Read every value below as a machine-learned estimate of what the stated method would give, not as a calculation or measurement. Some random noise has been added.

Based on ML-HSE06, the cumulative binding energy for the vacancy-dopant cluster SbS3V in Si (Fd-3m) (remark: all defects neutral) is estimated at about 10.10 eV.
According to ML-HSE06, the incremental binding energy (separate cluster and interstitial minus the combined complex, all neutral) for a vacancy with one Sb on neighbouring lattice sites in Ge (Fd-3m) after capturing an extra S atom between lattice sites equals 3.0 eV.
Result for the nearest-neighbour pair of an interstitial Ni atom and substitutional Hf on the Ge site in SiGe (F-43m), ML-HSE06 level, binding energy (separated minus paired, all defects neutral): about 1.0 eV.
The value we adopt for the ML-HSE06 defect binding energy (pair and separate parts all uncharged, positive means bound) of substitutional La adjacent to Na at an interstitial site in Ge (Fd-3m) is about 1.6 eV.
For a defect pair in Ge with an interstitial Ni atom next to Y at a site normally held by Ge (remark: all defects neutral), the binding energy at the ML-HSE06 level of theory is about 2.3 eV.
The ML-HSE06 functional places the interstitial detachment energy (cost of moving the added interstitial far from the cluster, all species neutral) for the Co interstitial bound to the vacancy-centred Ga4V cluster in Ge at 2.2 eV.
